Machine-learning estimates, not calculations

We ran ML-estimated HSE06 on substitutional O on the C sublattice paired with a Se_Si substitution in 4H-SiC and found that its energy gain upon O_C(+1) + Se_Si(0) → O_C–Se_Si(+1) is 2.37 eV.
When C substituting for Ga paired with a Nb atom occupying a Ga site in wurtzite GaN [P63mc] is calculated with ML-estimated HSE06, the association energy for C_Ga(+1) + Nb_Ga(0) → C_Ga–Nb_Ga(+1) is 0.81 eV.
When Br replacing an O atom paired with Mg replacing a Sr atom in tetragonal SrTiO3 [I4/mcm] is calculated with estimated HSE06, the binding energy (attraction positive) for Br_O(+1) + Mg_Sr(0) → Br_O–Mg_Sr(+1) is 0.36 eV.
When the nearest-neighbour configuration of a single As vacancy and Y on the Ga sublattice in zinc-blende GaAs is calculated with ML-estimated HSE06, the association energy for Y_Ga(0) + v_As(+1) → Y_Ga–v_As(+1) is 0.79 eV.
When a nearest-neighbor pair of Pt at a Ge site and O on the Ge site in SiGe, ordered as zinc blende (the real alloy is random) is calculated with ML-predicted HSE06, the binding energy (positive if they attract) (between neutral defects) is 0.94 eV.
When one Sc atom in place of a host Al atom adjacent to Mg substituting for Al in wurtzite AlN is calculated with surrogate HSE06, the binding energy (Fermi level at mid-gap) is 0 eV.
When As on N's site next to interstitial H in orthorhombic Si2N2O is calculated with ML-estimated HSE06, the binding energy for As_N(0) + H_i(+1) → As_N–H_i(+1) is 0.55 eV.
We ran ML-predicted HSE06 on one N atom in an interstitial position in the first coordination shell of the Si-on-O substitution in m-HfO2 and found that its energy lowering upon pairing, Si_O(+4) + N_i(+1) → Si_O–N_i(+5) is 2.52 eV.
We ran ML-estimated HSE06 on the nearest-neighbour configuration of one W atom in place of a host Cu atom and substitutional In on the Cu site in cuprite Cu2O and found that its energy lowering upon pairing, In_Cu(0) + W_Cu(+1) → In_Cu–W_Cu(+1) is 0.14 eV.
When As at a site normally held by Ga and the P_O substitutional defect on neighbouring sites in beta-Ga2O3 is calculated with ML-predicted HSE06, the binding energy of the neutral pair is 1.5 eV.
We ran estimated HSE06 on the Lu_Si-V_O complex in α-quartz SiO2 [P3221] and found that its binding energy (attraction positive) for Lu_Si(-1) + v_O(0) → Lu_Si–v_O(-1) is 0.7 eV.
We ran estimated HSE06 on a complex of a Mg atom occupying a Si site and a Na_i interstitial in β-Si3N4 and found that its stabilization energy of the pair in Mg_Si(-1) + Na_i(+1) → Mg_Si–Na_i(0) is 1 eV.